Machine-learning estimates, not calculations

| compound | space group | system | method | remark | result |
|---|---|---|---|---|---|
| SiC | P63mc | Fe migration by the vacancy mechanism, 4H, on C's site, paired with a vacancy of C, charge -2 | ML-r²SCAN | - | migration barrier 4.1 eV |
| alpha-Al2O3 | R-3c | Mo on Al's site next to interstitial Na | ML-estimated HSE | shallow levels aren't counted | E(2+/+) - E_VBM 3.93 eV |
| monoclinic hafnium oxide | - | Hf_i-Al_Hf complex | estimated HSE | shallow levels aren't counted | E(2+/+) - E_VBM 4 eV |
| ZnTe | F-43m | Br migration by the interstitial mechanism, zinc-blende, charge +1 | ML-estimated r²SCAN | - | migration barrier 0.64 eV |
| rhombohedral lanthanum aluminate | #167 | Ti_La-P_O complex | estimated HSE | - | binding energy of the complex (P_O^+ + Ti_La^+ ⇌ (P_O–Ti_La)^2+, energy cost of separating the pair) 1.14 eV |
| cubic Y2O3 | Ia-3 | Al on Y's site next to B on Y's site | estimated HSE | shallow levels aren't counted | E(0/2−) - E_VBM 5.15 eV |
| silicon (Si) | - | Co_i-Pd_Si complex | estimated HSE | - | binding energy of the complex (E_F = E_v + E_g/2, energy cost of separating the pair) 0.68 eV |
| rutile tin dioxide | #136 | K_Sn-C_Sn complex | ML-HSE | shallow levels aren't counted | E(2+/+) - E_VBM 0.22 eV |
| IGZO (InGaZnO4) | #10 | V_Ga-V_Ga complex, chemically ordered alloy | ML-predicted HSE | - | binding energy of the complex (neutral defects, energy cost of separating the pair) 1.19 eV |
| cadmium telluride (CdTe) | - | W_Cd-P_Cd complex | ML-estimated HSE | - | binding energy of the complex (neutral defects, energy cost of separating the pair) 0.1 eV |
| monoclinic gallium oxide | - | Al_Ga-Ag_Ga complex | estimated HSE | - | binding energy of the complex (Ag_Ga^+ + Al_Ga^0 ⇌ (Ag_Ga–Al_Ga)^+, energy cost of separating the pair) 0.07 eV |
| magnesium oxide (MgO) | - | Sb_Mg-Ba_Mg complex | ML-predicted HSE | - | binding energy of the complex (Ba_Mg^0 + Sb_Mg^- + e⁻ ⇌ (Ba_Mg–Sb_Mg)^2-, energy cost of separating the pair) 0.33 eV |